Ga2FeNb (10-3) surface [P2_1] by ML-r2SCAN → work function 4.43 eV
GaRu on amorphous Al2O3 by ML-r2SCAN (remark: a learned potential made the glass; this method failed a lab check) → effective gate work function φm,eff 4.03 eV
Ca2Sn5Ge2Se10 [Pm] by ML-r2SCAN and r2SCAN+rVV10 → clamped-ion dielectric permittivity ε(∞) 14.5
Zr3Al4O12 [P4/nbm] by ML-DD-r2SCANH with spin-orbit coupling → estimated band gap 6.45 eV